NbAu2(10-10) deposited on Ca2Ta2O7(100) | ML-r2SCAN+rVV10 (remark: this method failed a lab check) | work of separation: 2.2 J/m²
Y in P63/mmc, dilute Al solute | ML-r2SCAN | heat of solution from its element: -0.7 eV
Mg2ZnSbRu2 in #59 | ML-LDA | bulk modulus: 131 GPa
Ag2BaSn in #51 | ML-r2SCAN | predicted band gap: 0.0 eV
GaAs1−xPx (x = 0.5625)/AlxGa1−xAs (x = 0.375) on a (001) GaSb substrate | ML-HSE06 + SOC (remark: this method failed a lab check) | electron barrier from the first layer into the second: 0.2 eV
W8HgCu8Ba15O48 in #115 | ML-r2SCAN+U | bulk modulus: 131 GPa
Na2S5(011) covered by Cu(110) | ML-r2SCAN+rVV10 with HSE06 band edges (remark: this method failed a lab check) | electron barrier: 1.6 eV
Ag3YSe3 in #148, Ni-on-Y substitution (Ni_Y) | ML-r2SCAN with HSE06 band edges (remark: further charges may be stable) | transition level above valence band (0/-1): 0.2 eV
HfAg3NaTe4 in #215, interstitial H (H_i) | an ML model of the study of a defect (r2SCAN, against HSE06's band edges) (remark: further charges may be stable) | defect's formation energy in mid-gap, under the growth that favours it: 1.7 eV
Ti8Pt2GaC8 in R3 | ML-r2SCAN | formation energy: -0.8 eV per atom
a-In30.6Zn7.7W2O59.7 | ML-r2SCAN+rVV10 (remark: a learned potential made the glass) | Young's modulus: 103 GPa
As(01-12)/ML phosphorene junction | ML-r2SCAN+rVV10 | unrelaxed work of separation: 0.4 J/m²